Surrogate-model predictions

HfO2 [P21/c], +1 state of B interstitial, monoclinic / estimated r2SCAN / energy barrier for diffusion (excluding formation): 1.32 eV